Approximate values: calculated results with some random noise added.

The entry for N on O's site next to Sn on In's site in InGaZnO4 (P2/m, an ordered alloy) (remark: N_O–Sn_In(+5) may not be converged; N_O(+4) may not be converged) records the approximate PBE0 binding energy of the complex for (N$_\text{O}$–Sn$_\text{In}$)$^{5+}$ from N$_\text{O}^{4+}$ + Sn$_\text{In}^{+}$ (positive means attraction) as about -1.39 eV.
Checked the approximate HSE06 hybrid DFT metastable (0/+) level's depth below the conduction band minimum for the O-H pair (O$_\text{i}$–H$_\text{i}$) in beta-Si$_3$N$_4$ and got about 4.67 eV.
The value we adopt for the approximate HSE06 + SOC CBO (GaAs$_{0.3125}$P$_{0.6875}$ relative to AlAs$_{0.4375}$P$_{0.5625}$) of AlAs0.4375P0.5625/GaAs0.3125P0.6875 on GaP(001) is 0.55 eV.
Evaluating the shift in the Schottky barrier for electrons for wide sample 4 of the a-Ti$_{0.50}$(Si,Ge)0.50/Si$_{0.5}$Ge$_{0.5}$ contact stack with Sb in place of Si in the film (site 22, coordination shell of 7 Ti, 1 Ge and 1 Si) with approximate r2SCAN (Ansatz, on VASP's structure, k points: 3, spin orbit: False) gives about -0.06 eV.
Using approximate r2SCAN meta-GGA, we find that the energy to transfer the dopant from the AlAs interior to the interface for the N-on-As substitutional defect at the interface of AlAs on (001)-oriented GaAs (impurity sheet density 1.56×10¹⁴ cm⁻²) is about -0.1 eV.
The metastable (2−/−) level relative to the valence band maximum for the vacancy-B pair (V$_\text{Be}$–B$_\text{Be}$) in wurtzite BeO, according to approximate HSE06 hybrid DFT, is 8.73 eV.
Our approximate r2SCAN (Ansatz, on a learned potential's structure, mesh ang: 32) estimate of the GB segregation energy E$_{seg}$ per defect for W Σ3(112) GB (3× cell, F_i at site 1, Si_i at site 3, S_W at the compressed site) is about -0.12 eV.
Here the CBO (Zn$_{0.375}$Cd$_{0.625}$S$_{0.4375}$Se$_{0.5625}$ relative to MgSe) for the interface of MgSe with Zn$_{0.375}$Cd$_{0.625}$S$_{0.4375}$Se$_{0.5625}$, coherently strained to (001)-oriented InP is given by approximate HSE06 + SOC as about -1.03 eV.
For the upper bound on the 3D migration barrier of diffusion of the Ge$_\text{Zr}$-V$_\text{Zr}$ complex in O2 Zr1 (P2$_1$/c, monoclinic, 4- charge state), approximate r2SCAN meta-GGA yields 3.44 eV.
With the approximate r2SCAN meta-GGA functional, the upper bound on the 3D migration barrier for Ta hopping between interstitial positions in Mo1 S2 (P6$_3$/mmc, bulk 2H, neutral charge state, unpaired electrons: 5) (remark: In r2SCAN a form with the displaced host atom further from the guest, or the host further rearranged, lies up to 0.6 eV below the lowest compact form; If the spin changes on the way, to 1 unpaired electrons, the barrier in r2SCAN could be as low as 1.76 eV; If the spin changes on the way, to 3 unpaired electrons, the barrier in r2SCAN could be as low as 1.78 eV) works out to about 2.83 eV.
For Mo0.5W0.5Se2 on GaS (remark: this method failed a lab check: barrier for holes), the VBO (GaS relative to Mo$_{0.5}$W$_{0.5}$Se$_2$) at the approximate r2SCAN+rVV10 with HSE06 band edges level of theory is about -1.5 eV.
